Machine-learning estimates for materials that may not exist

Q: What does ML-r2SCAN shifted to the HSE06 gap give for AsF6Li (R-3)?
A: The direct optical absorption onset E_onset at 1 μm⁻¹ is 8.76 eV.

Q: What does ML-r2SCAN+rVV10 shifted to the HSE06 gap give for BaCuP (P2_13)?
A: The direct optical absorption onset E_onset at 1 μm⁻¹ is 1.20 eV.

Q: What does ML-r2SCAN+rVV10 shifted to the HSE06 gap give for Sr15Ca5Sn8As24 (Cc)?
A: The direct optical absorption onset E_onset at 1 μm⁻¹ is 1.37 eV.

Task: estimate the ML-r2SCAN+U shifted to the HSE06 gap result for LiCr3O8 (C2/m).
Answer: direct optical absorption onset E_onset at 1 μm⁻¹ 3.22 eV

Q: What does ML-r2SCAN+rVV10 shifted to the HSE06 gap give for InK11O16P4 (P1)?
A: The direct optical absorption onset E_onset at 1 μm⁻¹ is 4.86 eV.

Q: What does ML-r2SCAN shifted to the HSE06 gap give for Cs2In3O6U (C2/m)?
A: The direct optical absorption onset E_onset at 1 μm⁻¹ is 2.37 eV.

Q: What does ML-r2SCAN shifted to the HSE06 gap give for Ba6Cu3Nb2O24Sb4 (P-1)?
A: The direct optical absorption onset E_onset at 1 μm⁻¹ is 3.69 eV.

Q: What does ML-r2SCAN+rVV10 shifted to the HSE06 gap give for ClGeLaZn (R-3m)?
A: The direct optical absorption onset E_onset at 1 μm⁻¹ is 1.20 eV.

Q: What does ML-r2SCAN+rVV10 shifted to the HSE06 gap give for AgCs3Na2Sb2 (R-3m)?
A: The direct optical absorption onset E_onset at 1 μm⁻¹ is 1.85 eV.

Task: estimate the ML-r2SCAN shifted to the HSE06 gap result for Cr3GaMn2S8 (R-3m).
Answer: direct optical absorption onset E_onset at 1 μm⁻¹ 2.30 eV

Q: What does ML-r2SCAN shifted to the HSE06 gap give for Mg6O20Sn7 (P-1)?
A: The direct optical absorption onset E_onset at 1 μm⁻¹ is 4.12 eV.

Task: estimate the ML-r2SCAN+U shifted to the HSE06 gap result for NiO5PSc (C2/c).
Answer: direct optical absorption onset E_onset at 1 μm⁻¹ 5.25 eV

Q: What does ML-r2SCAN+rVV10 shifted to the HSE06 gap give for KRb2NpTlSe6 (C2/m)?
A: The direct optical absorption onset E_onset at 1 μm⁻¹ is 1.29 eV.

Q: What does ML-r2SCAN shifted to the HSE06 gap give for CaF8Li2Pu (I-4m2)?
A: The direct optical absorption onset E_onset at 1 μm⁻¹ is 4.70 eV.

Q: What does ML-r2SCAN+U shifted to the HSE06 gap give for CrFeO5P (R-3c)?
A: The direct optical absorption onset E_onset at 1 μm⁻¹ is 3.40 eV.

Q: What does ML-r2SCAN+rVV10 shifted to the HSE06 gap give for CaIn2P2 (R-3m)?
A: The direct optical absorption onset E_onset at 1 μm⁻¹ is 1.43 eV.

Task: estimate the ML-r2SCAN+U shifted to the HSE06 gap result for Na2CaMnO4 (P2/m).
Answer: direct optical absorption onset E_onset at 1 μm⁻¹ 3.20 eV

Task: estimate the ML-r2SCAN+rVV10 shifted to the HSE06 gap result for Rb3Bi2Cl9 (P321).
Answer: direct optical absorption onset E_onset at 1 μm⁻¹ 3.98 eV

Q: What does ML-r2SCAN shifted to the HSE06 gap give for Au3HfO11Ta3 (R-3c)?
A: The direct optical absorption onset E_onset at 1 μm⁻¹ is 2.70 eV.

Q: What does ML-r2SCAN shifted to the HSE06 gap give for Ba2Gd2ZnW2O12 (R-3)?
A: The direct optical absorption onset E_onset at 1 μm⁻¹ is 4.75 eV.

Q: What does ML-r2SCAN shifted to the HSE06 gap give for Ba2F19GeInTe2 (C2/c)?
A: The direct optical absorption onset E_onset at 1 μm⁻¹ is 6.68 eV.

Q: What does ML-r2SCAN+rVV10 shifted to the HSE06 gap give for LiZnAsO4 (I-4)?
A: The direct optical absorption onset E_onset at 1 μm⁻¹ is 5.58 eV.

Q: What does ML-r2SCAN+rVV10 shifted to the HSE06 gap give for Ba15Bi7Sn3SrTl (C2/c)?
A: The direct optical absorption onset E_onset at 1 μm⁻¹ is 0.81 eV.

Q: What does ML-r2SCAN shifted to the HSE06 gap give for B2K2S7 (C2/c)?
A: The direct optical absorption onset E_onset at 1 μm⁻¹ is 3.84 eV.